ML-r2SCAN gives amorphous Fe34B44Si22 (remark: a learned potential made the glass) a mean coordination of 10. ML-r2SCAN+rVV10 gives melt-quenched amorphous Sb16Te27Se57 (remark: a learned potential made the glass) a mean coordination of 2. ML-r2SCAN gives amorphous B87Pd10Ir3 (remark: a learned potential made the glass) a mean coordination of 9. ML-r2SCAN+rVV10 predicts that melt-quenched amorphous Sn52As26Se22 (remark: a learned potential made the glass) has a mean coordination of 3. ML-r2SCAN+rVV10 predicts that amorphous P73H22N5 at 1.470 g/cm³ (remark: a learned potential made the glass; the potential biases the coordination) has a mean coordination of 3. ML-r2SCAN gives a-Fe55Co19Ga8B18 (remark: a learned potential made the glass) a mean coordination of 12. ML-r2SCAN+rVV10 predicts that melt-quenched amorphous Ca13Te16Se71 (remark: a learned potential made the glass) has a mean coordination of 3. ML-r2SCAN predicts that a-Fe57Al12Hf11B20 (remark: a learned potential made the glass) has a mean coordination of 12. ML-r2SCAN predicts that amorphous Zr44Ca27Hf20Cu9 (remark: a learned potential made the glass) has a mean coordination of 12. ML-r2SCAN predicts that a-W47Ta47Rh6 (remark: a learned potential made the glass) has a mean coordination of 13. ML-r2SCAN gives a-W72Sc18P10 (remark: a learned potential made the glass) a mean coordination of 12. ML-r2SCAN predicts that amorphous Mo20Ca69Co11 (remark: a learned potential made the glass) has a mean coordination of 12. ML-r2SCAN+rVV10 predicts that melt-quenched amorphous Nb45Si10Te8Se37 (remark: a learned potential made the glass) has a mean coordination of 7. ML-r2SCAN predicts that amorphous Fe69B22P9 (remark: a learned potential made the glass) has a mean coordination of 12. ML-r2SCAN+rVV10 predicts that melt-quenched amorphous Pb45Ge37Si18 (remark: a learned potential made the glass) has a mean coordination of 5. ML-r2SCAN gives a-Mo55Zr17Al16Si12 (remark: a learned potential made the glass) a mean coordination of 12. ML-r2SCAN+rVV10 gives amorphous Sb46Sn14Ge40 (remark: a learned potential made the glass) a mean coordination of 4. ML-r2SCAN+rVV10 predicts that melt-quenched amorphous Sn18As41Sb13Te28 (remark: a learned potential made the glass) has a mean coordination of 3. ML-r2SCAN+rVV10 gives melt-quenched amorphous Si59B41 (at.%, mass density 3.463 g cm⁻³) (remark: a learned potential made the glass; the potential biases the coordination) a mean coordination of 5. ML-r2SCAN+rVV10 gives melt-quenched amorphous Al3C97 (mass density 2.168 g cm⁻³) (remark: a learned potential made the glass; the potential biases the coordination) a mean coordination of 3. ML-r2SCAN gives a-Ni78Li11Mo11 (remark: a learned potential made the glass) a mean coordination of 12. ML-r2SCAN predicts that melt-quenched amorphous Ta11Ge34B55 (remark: a learned potential made the glass) has a mean coordination of 7. ML-r2SCAN+rVV10 gives melt-quenched amorphous Sc15Ge42Se33S10 (remark: a learned potential made the glass) a mean coordination of 4. ML-r2SCAN+rVV10 gives melt-quenched amorphous In15Ge18Te52S15 (remark: a learned potential made the glass) a mean coordination of 3.